Surrogate-model predictions

When a tetragonal PdHg(101)/ε-GaSe(0001) junction is calculated with estimated r²SCAN+rVV10 (remark: this method failed a lab check: work of separation), the interfacial work of separation is 0.45 J m-2.
We ran estimated r²SCAN+rVV10 on P-6m2 MoP(0001) on I-42m Cu2CdSnS4(001) (remark: this method failed a lab check: work of separation) and found that its interfacial work of separation is 3.27 J m-2.
We ran estimated r²SCAN+rVV10 on an InSe(0001) [P63/mmc]/rhombohedral GaF3(10-14) junction and found that its interfacial work of separation is 0.32 J m-2.
We ran estimated r²SCAN+rVV10 on a tetragonal Cu2ZnSnSe4(100)/orthorhombic LaAsTe(001) junction and found that its interfacial work of separation is 1 J m-2.
When Cmcm ZrGe2(010) on P63/mmc Nb2AlC(0001) is calculated with estimated r²SCAN+rVV10, the interfacial work of separation is 4.76 J m-2.
We ran estimated r²SCAN+rVV10 on an orthorhombic ScGe(010)/fluorite CaF2(110) junction (remark: this method failed a lab check: work of separation) and found that its interfacial work of separation is 1.01 J m-2.
When R-3 ZnSnF6(01-12) on P3121 GaPO4(0001) is calculated with estimated r²SCAN+rVV10, the interfacial work of separation is 0.77 J m-2.
When a trigonal CaSb2O6(11-20)/orthorhombic Ca2Ge(100) junction is calculated with estimated r²SCAN+rVV10, the interfacial work of separation is 2.14 J m-2.
We ran estimated r²SCAN+rVV10 on a cubic YbHg(110)/rhombohedral Sr2NI(10-14) junction (remark: this method failed a lab check: work of separation) and found that its interfacial work of separation is 0.96 J m-2.
When a cubic MgAg(100)/orthorhombic ZnGeN2(010) junction is calculated with estimated r²SCAN+rVV10 (remark: this method failed a lab check: work of separation), the interfacial work of separation is 2.06 J m-2.
When a CsCl-type NdHg(100)/tetragonal YSi2(101) junction is calculated with estimated r²SCAN+rVV10, the interfacial work of separation is 2.55 J m-2.
When P63/mcm Ti5Si3(10-10) on F-43m YNiSb(110) is calculated with estimated r²SCAN+rVV10 (remark: this method failed a lab check: work of separation), the interfacial work of separation is 2.9 J m-2.
When a tetragonal Nb4O5(201)/tetragonal YPO4(100) junction is calculated with estimated r²SCAN+rVV10 (remark: this method failed a lab check: work of separation), the interfacial work of separation is 1.47 J m-2.
We ran estimated r²SCAN+rVV10 on a CsCl-type NdCd(110)/orthorhombic RuAs2(010) junction (remark: this method failed a lab check: work of separation) and found that its interfacial work of separation is 2.25 J m-2.
We ran estimated r²SCAN+rVV10 on P4/mmm CoPt(001) on Pm-3m Ti3AlN(100) and found that its interfacial work of separation is 4.63 J m-2.
When V(110) on a cubic perovskite-structured SrMoO3(110) substrate is calculated with estimated r²SCAN+rVV10 (remark: this method has passed no lab check, and failed one on pairs that react), the interfacial work of separation is 3.46 J m-2.
When a cubic PdCu3(100)/orthorhombic PdGe(011) junction is calculated with estimated r²SCAN+rVV10, the interfacial work of separation is 2.66 J m-2.
When Pm-3m MgAu(110) on Fm-3m CaF2(110) is calculated with estimated r²SCAN+rVV10 (remark: this method failed a lab check: work of separation), the interfacial work of separation is 0.71 J m-2.
When a cubic YN(100)/kesterite Cu2ZnSnS4(001) junction is calculated with estimated r²SCAN+rVV10, the interfacial work of separation is 1.28 J m-2.
We ran estimated r²SCAN+rVV10 on an orthorhombic Sr3Sn2O7(100)/half-Heusler VFeSb(100) junction and found that its interfacial work of separation is 1.62 J m-2.
When Ta(110) on a Ca-terminated orthorhombic perovskite-structured CaSnO3(010) substrate is calculated with estimated r²SCAN+rVV10 (remark: this method failed a lab check: a work of adhesion's change between two substrates), the interfacial work of separation is 1.89 J m-2.
We ran estimated r²SCAN+rVV10 on P6/mmm NbB2(10-11) on I41/amd Mo2N(001) and found that its interfacial work of separation is 3.25 J m-2.
We ran estimated r²SCAN+rVV10 on C2/c VS4(11-1) on P42/mnm TiO2(101) and found that its interfacial work of separation is 0.3 J m-2.
We ran estimated r²SCAN+rVV10 on an α-Pt2Si(100)/stannite Ag2ZnSnS4(001) junction (remark: this method failed a lab check: work of separation) and found that its interfacial work of separation is 1.16 J m-2.
When V(110) on a fluorite-structured CaF2(110) substrate is calculated with estimated r²SCAN+rVV10 (remark: this method failed a lab check: a work of adhesion's change between two substrates), the interfacial work of separation is 0.7 J m-2.
We ran estimated r²SCAN+rVV10 on an orthorhombic Zr3AlN(021)/cubic Mo3Si(100) junction and found that its interfacial work of separation is 3.97 J m-2.
When a tetragonal SrS2(112)/zircon-type NbBO4(110) junction is calculated with estimated r²SCAN+rVV10, the interfacial work of separation is 0.74 J m-2.
When Fm-3m ZrN(100) on R-3c Ga2O3(01-12) is calculated with estimated r²SCAN+rVV10 (remark: this method failed a lab check: work of separation), the interfacial work of separation is 1.83 J m-2.
We ran estimated r²SCAN+rVV10 on a hexagonal CuScO2(10-10)/orthorhombic BaPdS2(110) junction and found that its interfacial work of separation is 0.47 J m-2.
We ran estimated r²SCAN+rVV10 on P4/nmm LaOCl(001) on P63/mmc SrCuAs(10-10) and found that its interfacial work of separation is 0.7 J m-2.
When Cmcm ScSi(010) on P-6m2 NbN(10-10) is calculated with estimated r²SCAN+rVV10, the interfacial work of separation is 2.38 J m-2.
We ran estimated r²SCAN+rVV10 on a trigonal MgI2(01-11)/orthorhombic ZnSb(001) junction and found that its interfacial work of separation is 0.21 J m-2.